ML estimates for possibly hypothetical materials (not calculations)

interface of lead titanate with Ba₀.₅Sr₀.₅TiO₃, strained to NdGaO₃ (001); an ML model of a dielectric-dependent hybrid+SOC (remark: this method failed a lab check); electron barrier from the first layer into the second: 0.01 eV
interface of β-AlIn₀.₅Ga₀.₅O₃ with β-(Al₀.₇₅Lu₀.₂₅)₂O₃, strained to β-AlIn₀.₂₅Ga₀.₇₅O₃ (010); an ML model of a dielectric-dependent hybrid+SOC (remark: this method failed a lab check); electron barrier from the first layer into the second: 2.01 eV
interface of β-Al₀.₇₅In₀.₂₅GaO₃ with β-(Al₀.₃₇₅Ga₀.₆₂₅)₂O₃, strained to β-Al₀.₇₅In₀.₂₅GaO₃ (001); an ML model of a dielectric-dependent hybrid+SOC (remark: this method failed a lab check); electron barrier from the first layer into the second: 0.19 eV
interface of Na₀.₅Ag₀.₅TaO₃ with La₀.₅Bi₀.₅ScO₃, strained to KTaO₃ (001); an ML model of a dielectric-dependent hybrid+SOC (remark: this method failed a lab check); electron barrier from the first layer into the second: 0.73 eV
interface of lead metastannate with calcium stannate, strained to LaScO₃ (001); an ML model of a dielectric-dependent hybrid+SOC (remark: this method failed a lab check); electron barrier from the first layer into the second: 0.28 eV
interface of β-Al₀.₂₅In₀.₂₅Ga₁.₅O₃ with β-(Al₀.₃₇₅Ga₀.₆₂₅)₂O₃, strained to β-AlGaO₃ (2̄01); an ML model of a dielectric-dependent hybrid+SOC (remark: this method failed a lab check); electron barrier from the first layer into the second: 0.56 eV
β-Al0.75In0.25GaO3/β-Al1.25Ga0.75O3 on β-In0.25Ga1.75O3(010); an ML model of a dielectric-dependent hybrid+SOC (remark: this method failed a lab check); electron barrier from the first layer into the second: 0.70 eV
interface of lead hafnate with potassium tantalate, strained to Ba₀.₅Pb₀.₅TiO₃ (001); an ML model of a dielectric-dependent hybrid+SOC (remark: this method failed a lab check); electron barrier from the first layer into the second: -0.26 eV